Rough figures, taken from calculations and perturbed at random

zircon-type hafnium orthosilicate in I4₁/amd, Fᵢ diffusion, 1+ charge state by approximate DFT-r2SCAN -> migration barrier height along [1 0 0] 2.26 eV